These calculated values have been blurred a little, so none is exact

approximate HSE06 gives one F atom in place of a host C atom and Sc occupying one Si site on neighbouring sites in 4H-SiC a defect-pair binding energy for F_C(+2) + Sc_Si(-1) → F_C–Sc_Si(+1) of 2.61 eV.
approximate r2SCAN predicts that Zr(B) diffusing via V(B) [-2] in zinc-blende BAs has a kinetic barrier to long-range diffusion (in all three dimensions) of 3.34 eV.
approximate HSE06 gives the 1NN complex of Be occupying one Ga site with the Sn-on-Ga substitution in hexagonal GaN a binding energy when E_F lies at mid-gap of 0.94 eV.
approximate HSE06 predicts that an interstitial O atom directly beside Hf at a site normally held by In in bixbyite In2O3 has a binding energy evaluated at the host's own trapped hole's level of -0.59 eV.